At the ML-r²SCAN level, LaPt5Ge (space group P4/mmm, #123) shows a plasma energy of 4.2 eV.

At the ML-r2SCAN with HSE06's shift level, amorphous Hf67Zn25Al8 oxide (remark: a learned potential made the glass; this method failed a lab check) shows a predicted Tauc bandgap Eg of 5.2 eV.

According to ML-r²SCAN, the (100) surface of MgZrRh4 (space group F-43m, #216) has a surface energy per unit area of 2.0 J/m^2.

According to ML-r2SCAN+rVV10 with HSE06 band edges, a CsCl-type TbMg (110) contact on cubic NaCl (100) (remark: this method failed a lab check; 4f levels left out) has an n-type barrier height of 1.2 eV.

According to ML-HSE06 + SOC, the InxGa1−xAs (x = 0.5)/AlxGa1−xSb (x = 0.9375) heterojunction grown on GaSb(001) (remark: this method failed a lab check) has a conduction-band offset (Al0.9375Ga0.0625Sb minus In0.5Ga0.5As) of 1.3 eV.

According to ML-r2SCAN+rVV10 with HSE06 band edges, As_S in SrLaAsS (space group R3m, #160) (remark: further charges may be stable) has a (0/1-) defect level above the top of the valence band of 0.0 eV.

At the ML-r2SCAN, quasi-harmonic to first order level, Sr3C4Te (space group Immm, #71) shows an average linear CTE at 300 K (r2SCAN) of 14 ×10⁻⁶ K⁻¹.

At the ML-r2SCAN with HSE06 band edges level, Li_Ba in Ba3CaZn2W2O12 (space group R3m, #160) (remark: further charges may be stable) shows a (0/1-) defect level above the top of the valence band of 0.9 eV.